Estimates only: a machine-learned model predicted what each named method would give, and no value below is a calculation or measurement. Some random noise has been added.

Estimated binding energy E_b (positive = bound) for neutral defects for As on O's site next to Ba on Al's site in rhombohedral LaAlO3 (R-3c) (estimated hybrid DFT (HSE06)): 1.1 eV.
Property: association energy for neutral pair from neutral constituents (positive = bound); system: the vacancy–Hf complex (V$_\text{Ge}$–Hf$_\text{Si}$) in zinc-blende Si$_{0.5}$Ge$_{0.5}$ (ordered arrangement of the alloy atoms); estimated hybrid DFT (HSE06) value: 2.37 eV.
The predicted trap binding energy (last interstitial only, all species neutral, positive if trapped) for the Ni_i defect bound to a vacant site bordered by four In in substitutional positions in α-germanium, using estimated hybrid DFT (HSE06), is 0.90 eV.
For the Nb_Ge–N_Ge pair in zinc-blende Si0.5Ge0.5 (ordered alloy structure), the binding energy of the complex (positive = bound) for neutral pair from neutral constituents expected from estimated hybrid DFT (HSE06) is 1.2 eV.
System: Ga on Zn's site next to Ti on Zn's site in ZnTe (F-43m); functional: estimated hybrid DFT (HSE06); E<sub>bind</sub> (neutral defects, positive if bound): about 0.6 eV.
[estimated DFT (r2SCAN)] The segregation energy (final minus initial energy as the dopant leaves the semiconductor interior for the best interface site) for the YGa₆/Si (100) heterointerface hosting the Al_Si substitutional defect (remark: an idealized interface) is -1.1 eV.
Note on Fe (110) on PdCoO₂ (011̄2) (delafossite structure) with an amount of P equivalent to 0.20 ML trapped beneath the film (remark: not checked against measurements): relaxed separation work (lower of the values for leaving the impurity on the film or on the substrate) with estimated DFT (r2SCAN) is about 1.9 J m⁻².
At the estimated hybrid DFT (HSE06) level, the binding energy for neutral pair from neutral constituents (energy cost of separating the pair) for Al on Si's site next to interstitial N in zinc-blende SiGe (F-43m, an ordered alloy) is about 1.18 eV.
In this work, the impurity-modified work of separation for the Rh (001)-on-ZnGa₂O₄ (001) (spinel structure) interface carrying a sheet density of 4.3e14 C atoms per cm² (remark: not checked against measurements) at the estimated DFT (r2SCAN) level is 0.6 J m⁻².
With the estimated DFT (r2SCAN) functional, the best-site segregation energy for the H_i defect at the Ge (110) face beneath a layer of Ru (hcp) (remark: an idealized interface) works out to -1.3 eV.
Next is CuAu (101) on TaN (110) (rock salt structure) with H at 2.4 atoms per nm² where the two meet (remark: this method has passed no lab check, and failed one on pairs that react), where estimated r²SCAN+rVV10 puts the interfacial work of separation (both surfaces relaxed, impurity retained by the one that binds it more strongly) at about 2.3 J m⁻².
